| Crystal | Space group | System | Functional | Remark | Result |
|---|---|---|---|---|---|
| MgSc8AlGa6 | P4/nmm | - | ML-r2SCAN | - | LSPR quality factor −ε′/ε″ (λ = 633 nm) 0.09 |
| CrRhSi | Pnma | - | ML-r2SCAN | - | g(EF) 0.166 per eV per atom |
| Dy2Ge2O7 | P41212 | - | ML-r2SCAN | - | phonon free energy at 50 K 69.3 meV/atom |
| Hg3Mg2Br9 | P-1 | - | ML-r2SCAN+U+rVV10 | - | average phonon frequency 109 cm^-1 |
| In2Te2Se | Cc | - | ML-r2SCAN | - | hole density-of-states effective mass 1.15 mₑ |
| interface of Zn0.1875Cd0.8125Te with magnesium telluride on CdTe(001) | - | - | ML-HSE06 + SOC | - | predicted energy gap of Zn0.1875Cd0.8125Te 1.29 eV |
| CrSiMo2As2P2 | Cmm2 | - | ML-r2SCAN | - | ρ·λ 57.7 ×10⁻¹⁶ Ω m² |
| Nb0.21Si0.79 glass (2.320 g/cc) | - | - | ML-r2SCAN with HSE06's shift | a learned potential made the glass; this method failed a lab check | n(633 nm) 3.57 |
| Sc4Ga2Zn5 | P2/m | - | ML-r2SCAN | - | ε2^inter(1 eV) 29.1 |
| Ga0.83Al0.17O1.5 glass | - | - | ML-r2SCAN with HSE06's shift | a learned potential made the glass; this method failed a lab check | n(633 nm) 1.851 |
| MgHf4SnO2 | P-6m2 | - | ML-r2SCAN | - | elastic stiffness constant C12 94 GPa |
| AlCo3Sn4S12 | P-1 | at 300 K | ML-r2SCAN+rVV10 | - | phonon thermal conductivity 2.07 W m⁻¹ K⁻¹ |
| La2Se | C2/m | - | ML-r2SCAN | - | solar absorptivity of the opaque material 44.2 % |
| Ir7Zn5Al3 | Pmma | - | ML-r2SCAN | - | maximum plasma frequency 6.17 eV |
| U2Si3NiGe2Pd5 | P4/mmm | - | ML-r2SCAN | - | fraction of daylight transmitted by a 10-nm-thick film 30.2 % |
| Hf2Ti9Bi | P4/mmm | - | ML-r2SCAN | - | σ_abs/V for a small spherical nanoparticle in water at λ = 400–700 nm 14.5 μm²/μm³ |
| RuTa2(P2O7)3 | P21/c | - | ML-r2SCAN | - | r²SCAN bandgap excluding SOC 0.63 eV |
| Zr2VInN | P4/mmm | - | ML-r2SCAN | - | lowest plasmon energy 14.7 eV |
| Y8PSe4S3 | R-3m | - | ML-r2SCAN+rVV10 | - | phonon free energy at 200 K 9.8 meV/atom |
| Ba2Ti3S8 | C2/m | at T = 300 K | ML-r2SCAN+rVV10 | - | lattice heat diffusivity 0.92 mm²/s |
| AgRhF4 | Cmmm | - | ML-r2SCAN + SOC | - | SOC-corrected r2SCAN band gap 1.05 eV |
| Ba2AuZn4Al3 | P-4m2 | - | ML-r2SCAN | - | elastic stiffness constant C13 44 GPa |
| Zn2FeAlTi2(PO4)6 | P-1 | - | ML-r2SCAN+U | - | predicted minimum direct energy gap 2.70 eV |
| Fe3Au | Cmmm | - | ML-r2SCAN | - | Poisson's ratio (μ) 0.351 |
| NdCu11SiO4(LaO4)3 | Cm | - | ML-r2SCANh | 4f moments left out | net spin moment 0.001 Bohr magnetons per atom |
| In3SI3Ag4 | Cm | - | ML-r2SCAN+U+rVV10 shifted to the HSE06 gap | - | n(0) 2.85 |
| Zr2Co3Sn2 | R3m | - | ML-r2SCAN | - | elastic stiffness constant C13 81 GPa |
| Rh2ZnGa2 | P-3m1 | - | ML-r2SCAN | - | reflectivity at the dip wavelength 44.1 % |
| La3MnAgS7 | P6_3 | - | ML-r2SCAN | - | predicted direct-gap volume deformation potential aV 0.20 eV |
| VRh4In3 | R-3m | - | ML-r2SCAN | - | imaginary part of the dielectric constant at a wavelength of 633 nm 24.3 |
| Sc2LaAu4 | Immm | - | ML-r2SCAN | - | ε2^inter(1.25 eV) 26.0 |
| ZrPdCo | P-62m | - | ML-r2SCAN | - | maximum phonon gap 0 cm^-1 |